Estimates for ideal, clean interfaces

Calculations on P63/mmc Be(0001) on I4/mmm Y2BiO2(101) with ML-predicted r2SCAN+rVV10 yield a work of separation of 1.53 J/m².